Estimates, from a fitted model

# ML-estimated energy gap [eV]; ML-estimated heat conductivity [W/mK]; ML-estimated energy of formation [eV/at.]
Gd1.97Sr0.03SO2 4.7 5.5 -3.61
Cd3AsS4Br 2.5 0.78 -0.61
Ag3NbS2.47Se1.53 2.1 0.76 -0.51
Na3Sm(AsS4)2 2.2 0.99 -0.98
Sn0.05Ge0.95H2O3 5.2 3.14 -1.48
OH6BF4Nd3 4.8 1.50 -2.26
Na3Si3Bi2PO13 3.9 1.51 -2.43
Ca2ScGaS5 2.9 1.67 -1.93
BaGa2O4 5.0 3.67 -2.59
Ag7GeSe5I 1.0 0.224 -0.22
Cu1.15Li0.85SnS3 1.5 1.97 -0.70
Ti2SeO5 2.6 2.68 -2.53
InAg3P2O8 3.2 1.26 -1.74
Ga3SiAg2.82Cu0.18Se8 2.2 0.499 -0.54
Pb0.95Tl0.05Se2 0.63 0.74 -0.35
CdCuSeF 1.9 1.31 -1.13